Surrogate-model predictions

ML-r2SCAN gives Co migration by the interstitial mechanism in Al2O3 (space group R-3c) (corundum, charge +2) a migration barrier of 3.22 eV.

ML-HSE06 gives Zr-site Re neighboring a vacant Zr site in m-zirconium(IV) oxide (remark: shallow levels aren't counted) a charge-state transition level (2-/3-) referenced to the VBM of 3.75 eV.

ML-estimated HSE06 predicts that O-site N neighboring K in an interstitial position in monoclinic hafnium(IV) oxide (space group P2_1/c, No. 14) (remark: shallow levels aren't counted) has a charge-state transition level (3+/2+) referenced to the VBM of 1.45 eV.

ML-predicted HSE06 predicts that Ti-site Ca neighboring Ti-site Cu in anatase (titanium(IV) oxide) (remark: shallow levels aren't counted) has a charge-state transition level (3-/4-) under the CBM of 1.54 eV.

estimated HSE06 predicts that a Si-on-N antisite neighboring Si-site Sr in β-trisilicon tetranitride (remark: shallow levels aren't counted) has a charge-state transition level (2+/+) referenced to the VBM of 1.37 eV.

ML-estimated HSE06 predicts that Zn-site Fe neighboring Zn-site K in indium gallium zinc oxide (space group P2/m, No. 10) (an ordered alloy) has an Eb for p-type limit, EF = Ev (positive means attraction) of -0.01 eV.

ML-HSE06 gives Zn on Si's site next to a vacancy of C in 4H-SiC (space group P63mc) an Eb for p-type limit, EF = Ev (positive means attraction) of 1.97 eV.

surrogate HSE06 gives O-site N neighboring Cu in an interstitial position in cubic yttrium sesquioxide an Eb for N(O)[-] + Cu(i)[+] ⇌ (N(O)–Cu(i))[0] (positive means attraction) of 0.94 eV.

estimated HSE06 predicts that Te on a lattice site neighboring Na in an interstitial position in c-elemental silicon has an Eb for Te(Si)[0] + Na(i)[+] ⇌ (Te(Si)–Na(i))[+] (positive means attraction) of 0.41 eV.

ML-estimated HSE06 gives Ga-site Fe neighboring Co in an interstitial position in monoclinic gallium sesquioxide an Eb for neutral defects (positive means attraction) of 1.14 eV.

ML-HSE06 gives Si-site Be neighboring Si-site Fe in α-quartz silicon(IV) oxide (remark: shallow levels aren't counted) a charge-state transition level (-/2-) referenced to the VBM of 3.34 eV.

estimated HSE06 predicts that a nitrogen divacancy in alpha-gallium mononitride has an Eb for Va(N)[+] + Va(N)[3+] ⇌ (Va(N)–Va(N))[4+] (positive means attraction) of -0.88 eV.

ML-predicted HSE06 predicts that Ge-site Be neighboring O-site N in α-quartz germanium(IV) oxide (space group P3_121, No. 152) has an Eb for Be(Ge)[0] + N(O)[+] ⇌ (Be(Ge)–N(O))[+] (positive means attraction) of 3.15 eV.

ML-estimated HSE06 predicts that La on Ga's site next to Mg on Ga's site in zinc-blende GaAs (space group F-43m) has an Eb for p-type limit, EF = Ev (positive means attraction) of 0.02 eV.

estimated HSE06 gives O on N's site next to Si on N's site in wurtzite AlN (space group P63mc) an Eb for p-type limit, EF = Ev (positive means attraction) of -1.54 eV.

ML-predicted HSE06 gives a vacancy of B next to interstitial Ni in BN (space group F-43m) (remark: shallow levels aren't counted) a charge-state transition level (2-/3-) referenced to the VBM of 5.71 eV.

ML-HSE06 gives In-site W neighboring interstitial In in bixbyite diindium trioxide an Eb for W(In)[3+] + In(i)[3+] ⇌ (W(In)–In(i))[6+] (positive means attraction) of -2.66 eV.